Surrogate-model predictions

With surrogate HSE06, we obtain for the C_{O}–Sr_{Ti} pair in rutile (TiO2) (remark: shallow levels aren't counted) a (0/1-) CTL above the VBM of 2.77 eV.
With ML-predicted HSE06, we obtain for the Re_{Hf}–Si_{Hf} pair in o-HfO2 in Pca21 (remark: shallow levels aren't counted) a (1-/2-) CTL above the VBM of 4.92 eV.
With ML-HSE06, we obtain for the F_{O}–Re_{Ga} pair in β-Ga2O3 in C2/m (remark: shallow levels aren't counted) a (3+/2+) CTL above the VBM of 2.02 eV.
Calculations on the Ga_{Si}–K_{Si} pair in diamond cubic Si with ML-estimated HSE06 (remark: shallow levels aren't counted) yield a (2+/1+) CTL above the VBM of 0.12 eV.
Calculations on W on Zr's site next to interstitial H in monoclinic ZrO2 in P21/c with ML-HSE06 (remark: shallow levels aren't counted) yield a (2-/3-) CTL above the VBM of 5.14 eV.
With ML-predicted HSE06, we obtain for Si on La's site next to Sn on La's site in hexagonal La2O3 in P-3m1 (remark: shallow levels aren't counted) a (2+/0) CTL above the VBM of 3.51 eV.
With ML-HSE06, we obtain for the As_{Si}–C_{i} pair in α-quartz SiO2 in P3221 (remark: shallow levels aren't counted) a (3+/2+) CTL above the VBM of 0.64 eV.
With estimated HSE06, we obtain for the Al_{In}–S_{O} pair in bixbyite In2O3 (remark: shallow levels aren't counted) a (6+/4+) CTL above the VBM of 0.69 eV.
With estimated HSE06, we obtain for Cr on Ge's site next to Y on Si's site in zinc-blende SiGe in F-43m (an ordered alloy) (remark: shallow levels aren't counted) a (1+/1-) CTL above the VBM of 0.45 eV.
Calculations on Sn on Ga's site next to interstitial Li in wurtzite GaN in P63mc with surrogate HSE06 (remark: shallow levels aren't counted) yield a (2+/0) CTL above the VBM of 3.04 eV.
Calculations on the As_{N}–Sc_{Al} pair in wurtzite AlN in P63mc with ML-predicted HSE06 (remark: shallow levels aren't counted) yield a (2+/1+) CTL above the VBM of 0.85 eV.
Calculations on N on O's site next to Si on Sn's site in rutile SnO2 in P42/mnm with ML-predicted HSE06 (remark: shallow levels aren't counted) yield a (2+/0) CTL above the VBM of 1.26 eV.